Surrogate-model predictions

According to ML-predicted r²SCAN+rVV10, monoclinic NbAs2(001) deposited on monoclinic Te2O5(001) (remark: this method failed a lab check: work of separation) has a work of separation of 1.96 J/m².
At the ML-predicted r²SCAN+rVV10 level, bcc Mo(110) deposited on marcasite-type OsSb2(010) (remark: this method failed a lab check: work of separation) shows a work of separation of 3.09 J/m².
According to ML-predicted r²SCAN+rVV10, cubic InSb(100) deposited on orthorhombic Ca2Ge(100) has a work of separation of 1.36 J/m².
At the ML-predicted r²SCAN+rVV10 level, C2/m CoGe(100) on P63/mmc Ti(0001) shows a work of separation of 4.44 J/m².
At the ML-predicted r²SCAN+rVV10 level, hexagonal Ho(0001) deposited on orthorhombic Hf3AlN(021) shows a work of separation of 3.2 J/m².
At the ML-predicted r²SCAN+rVV10 level, Al(001)/Cu2O(111) (cuprite structure) (remark: this method failed a lab check: a work of adhesion's change between two substrates) shows a work of separation of 2.33 J/m².
According to ML-predicted r²SCAN+rVV10, rhombohedral ZnTiO3(0001) deposited on rhombohedral CaPdF6(11-20) has a work of separation of 0.8 J/m².
At the ML-predicted r²SCAN+rVV10 level, trigonal Ta2C(0001) deposited on fcc Ni(111) shows a work of separation of 5.42 J/m².
According to ML-predicted r²SCAN+rVV10, orthorhombic LaFeO3(100) deposited on antiperovskite Na3OCl(110) has a work of separation of 0.87 J/m².
According to ML-predicted r²SCAN+rVV10, In(101)/Ga2O3(11−20) (corundum structure) (remark: this method failed a lab check: a work of adhesion's change between two substrates) has a work of separation of 0.79 J/m².
According to ML-predicted r²SCAN+rVV10, bcc Ta(110) deposited on hexagonal NiSb(0001) has a work of separation of 4.12 J/m².
At the ML-predicted r²SCAN+rVV10 level, I41/amd Mo2N(001) on Pnma AlO2H(100) (remark: this method failed a lab check: work of separation) shows a work of separation of 1.04 J/m².
At the ML-predicted r²SCAN+rVV10 level, hexagonal Nb5N6(0001) deposited on cubic BaF2(111) (remark: this method failed a lab check: work of separation) shows a work of separation of 1.02 J/m².
According to ML-predicted r²SCAN+rVV10, Fd-3m LuRh2(110) on Fm-3m DyH2(110) has a work of separation of 2.74 J/m².
According to ML-predicted r²SCAN+rVV10, orthorhombic FeAl6(111) deposited on tetragonal Ti5Te4(100) has a work of separation of 0.63 J/m².
At the ML-predicted r²SCAN+rVV10 level, orthorhombic IrSi(101) deposited on cubic Rb2S(111) (remark: this method failed a lab check: work of separation) shows a work of separation of 0.48 J/m².
According to ML-predicted r²SCAN+rVV10, orthorhombic Ti9Se2(010) deposited on tetragonal KInTe2(110) (remark: this method failed a lab check: work of separation) has a work of separation of 1.49 J/m².
At the ML-predicted r²SCAN+rVV10 level, cubic LaZn(110) deposited on rhombohedral BiAlO3(11-20) (remark: this method failed a lab check: work of separation) shows a work of separation of 3.38 J/m².
At the ML-predicted r²SCAN+rVV10 level, Au(001)/Pt-terminated PtCoO2(0001) (delafossite structure) (remark: this method has passed no lab check, and failed one on pairs that react) shows a work of separation of 3.96 J/m².
At the ML-predicted r²SCAN+rVV10 level, tetragonal NbAs(001) deposited on cubic PbTe(100) (remark: this method failed a lab check: work of separation) shows a work of separation of 2.29 J/m².
According to ML-predicted r²SCAN+rVV10, Tl(0001)/ZnGa2O4(001) (spinel structure) (remark: this method failed a lab check: a work of adhesion's change between two substrates) has a work of separation of 0.85 J/m².
At the ML-predicted r²SCAN+rVV10 level, cubic Laves phase PrPt2(110) deposited on WC-type MoP(0001) shows a work of separation of 3.76 J/m².
At the ML-predicted r²SCAN+rVV10 level, β-TeO3(0001) deposited on orthorhombic FeP2(010) shows a work of separation of 3.96 J/m².
According to ML-predicted r²SCAN+rVV10, hexagonal Pt2B(10-10) deposited on monoclinic Bi2O3(010) (remark: this method failed a lab check: work of separation) has a work of separation of 0.99 J/m².